compound & symmetry & case & method & remark & result \\
\hline
Li$_{2}$O & No. 225 & Cu interstitial defect & ML-DD-RSH-CAM & further charges may be stable & ε(-/0) − E$_{v}$ 8.2 eV \\
Pt & - & dilute solid solution of magnesium & ML-r²SCAN & - & solution energy E$_{sol}$ (elemental solute reference) -2.6 eV \\
amorphous Al$_{0.7}$La$_{0.3}$O$_{0.91}$N$_{0.39}$–4H-SiC interface & - & - & ML-r2SCAN with hybrid band edges & a learned potential made the glass; this method failed a lab check & ΔE$_{c}$ (Al$_{0.7}$La$_{0.3}$O$_{0.91}$N$_{0.39}$ relative to 4H-SiC) 0.6 eV \\
Zn2ScO3 & Immm & - & ML-r²SCAN & - & shear modulus G 63 GPa \\
CaMgB8Mo2 & Cmmm & - & ML-r²SCAN & - & bulk modulus K 207 GPa \\
Te$_{18}$Zr$_{13}$ & No. 162 & - & ML-r²SCAN & - & formation energy -1.0 eV atom⁻¹ \\
Br$_{3}$Cu$_{8}$Hf$_{4}$I$_{9}$ & No. 148 & Te incorporated on the I sublattice & ML-r2SCAN with HSE06 band edges & further charges may be stable & ε(-/0) − E$_{v}$ 0.4 eV \\
Al$_{3}$Cu$_{2}$Ru & No. 65 & - & ML-r²SCAN & - & intraband plasma frequency 5.2 eV \\